Estimates, from a fitted model

# ML-estimated elastic constant c12 [GPa]; ML-estimated enthalpy of formation from the elements [eV per atom]
V$_{5}$Se$_{4}$ = 57 -0.80
Ag$_{2}$IBr = 25 -0.39
RbMn$_{0.08}$Cd$_{0.92}$F$_{3}$ = 39 -2.70
Au$_{0.97}$O$_{0.03}$ = 160 0.03
Rb$_2$TbAgBr$_6$ = 14 -1.83
Ta$_{0.8}$Nb$_{0.2}$ = 150 -0.03
F$_{0.47}$Mn$_{0.53}$ = 53 -2.04
GeC = 110 0.12
RbCuBr3 = 11 -1.14
Al$_{0.8}$Zn$_{0.2}$ = 53 -0.03
Ta$_{0.8}$W$_{0.2}$ = 170 -0.04
Au$_{0.85}$Ag$_{0.15}$ = 150 0.00
CeSi4C3 = 73 -0.40
Zn0.01Fe0.99O = 120 -1.42
Ba3Mo2O9 = 53 -2.77
Ag$_{5}$CsS$_{3}$ = 29 -0.39